README: all listed values are machine-learned estimates of what the stated method would give and should not be cited as calculations or measurements. Some random noise has been added.

Next is fluorite-type ThO2(111) coated with TiN(001), with a sheet density of 9.5e14 N atoms per cm² at the boundary (remark: this method failed a lab check: a work of adhesion's change between two substrates), where ML-r2SCAN+rVV10 puts the relaxed work of adhesion at 0.7 J/m².
Based on ML-r2SCAN, the interfacial dopant segregation energy for the Nb3Ga (relaxed from COD 1522559)/Si(111) heterointerface hosting Sb substituting for Si (remark: an idealized interface) is estimated at -0.8 eV.
[ML-r2SCAN] The segregation energy (final minus initial energy as the dopant leaves the semiconductor interior for the best interface site) for the VRh3/Si(111) interface with the Ta interstitial (remark: an idealized interface) is -2.7 eV.
We consider the Na_i defect at an interface site in the TiNi2Ga/Ge(110) stack (remark: an idealized interface), for which the ML-r2SCAN dopant segregation energy (positive if the dopant prefers the semiconductor interior to every interface site) is -0.91 eV.
[ML-r2SCAN] The interfacial work of separation (both surfaces relaxed, impurity retained by the one that binds it more strongly) for a layer of NiAl(110) on a substrate of Ti-ended aluminium diboride-type TiB2(0001) with B at a dose of 3.4e14 cm^-2 sandwiched between them (remark: not checked against measurements) is 3.73 J/m2.
In the case of interstitial S directly beside one Ta atom in an interstitial position in litharge-type SnO, the binding energy (drop in energy from two distant neutral defects to one neutral pair) from ML-HSE06 is about 0.1 eV.
With the ML-HSE06 functional, the pairwise binding energy for the Ta-on-Al substitution paired with one As atom in place of a host N atom at nearest-neighbour distance in AlN (remark: all defects neutral) works out to 0.21 eV.
According to ML-r2SCAN, the relaxed separation energy per unit area for Cu(111) in contact with molybdite-type MoO3(100) across an interface containing 3.5 Zr atoms per square nanometre (remark: not checked against measurements) equals 0.8 J/m².
Q: What is the ML-r2SCAN+rVV10 relaxed work of adhesion for an interface holding S at a dose of 7.4e14 cm^-2 between Pd(001) and rock salt-type MgO(110) (remark: this method failed a lab check: a work of adhesion's change between two substrates)? A: 0.8 J/m2.
ML-r2SCAN puts the interface segregation energy (referenced to the dopant inside the semiconductor, negative if the best interface site attracts it) for Sb substituting for Ge at an interface site in the Mg/Ge(001) stack (remark: an idealized interface) at -1.06 eV.
Based on ML-r2SCAN+rVV10, the interfacial work of separation for Ag(111) on tetragonal zirconia-type ZrO2(001) with 1.2e15 Cr atoms per square centimetre trapped beneath the film (remark: this method failed a lab check: a work of adhesion's change between two substrates) is estimated at 2.0 J/m2.
Modelling NiAl(110) bonded to ZrSi(111) (FeB structure) with 7.0 F atoms per square nanometre in between (remark: not checked against measurements) with ML-r2SCAN, one finds that the impurity-modified work of separation is 0.66 J/m2.
The table lists the ML-r2SCAN+rVV10 relaxed adhesion energy (work per area to split the interface, minimized over which surface keeps the impurity) for Au(001) on FeB-type TiSi(110) with S at an areal density of 9.9 nm^-2 trapped beneath the film (remark: this method has passed no lab check, and failed one on pairs that react) as 0.8 J/m2.
